{"compound": "Ba2 O6 Rh1 Ta1", "space_group": "C2", "method": "ML-r2SCAN meta-GGA", "electron effective mass m* [m_e]": 0.81}
{"compound": "C₆H₉N₅Pd", "space_group": "P1̄", "method": "ML-r2SCAN meta-GGA", "electron effective mass m* [m_e]": 4.5}
{"compound": "Li2 S6 Sc2 Zr1", "space_group": "C2/m", "method": "ML-r2SCAN meta-GGA", "electron effective mass m* [m_e]": 0.71}
{"compound": "RbSrCrO4", "space_group": "Pnma", "method": "ML-r2SCAN+U", "electron effective mass m* [m_e]": 6.0}
{"compound": "C₂₀H₁₇GeN", "space_group": "P1̄", "method": "ML-r2SCAN+rVV10", "electron effective mass m* [m_e]": 6.3}
{"compound": "Mn1 O5 S1", "space_group": "C2/c", "method": "ML-r2SCAN+U", "electron effective mass m* [m_e]": 1.43}
{"compound": "Ge1 Na2 S3", "space_group": "P2₁/c", "method": "ML-r2SCAN meta-GGA", "electron effective mass m* [m_e]": 0.61}
{"compound": "Ga1 La1 Mg2 O5", "space_group": "P1̄", "method": "ML-r2SCAN+rVV10", "electron effective mass m* [m_e]": 0.45}
{"compound": "Mg1 O88 Sr7 Ta32", "space_group": "P312", "method": "ML-r2SCAN meta-GGA", "electron effective mass m* [m_e]": 2.53}
{"compound": "Ca1 Ge1 H2 Se4", "space_group": "Cc", "method": "ML-r2SCAN meta-GGA", "electron effective mass m* [m_e]": 0.59}
{"compound": "barium zinc fluoride (BaZnF₄)", "space_group": "Amm2", "method": "ML-r2SCAN meta-GGA", "electron effective mass m* [m_e]": 0.54}
{"compound": "Ag1 Ca1 La1 S1 Te2", "space_group": "Cmcm", "method": "ML-r2SCAN+rVV10", "electron effective mass m* [m_e]": 0.63}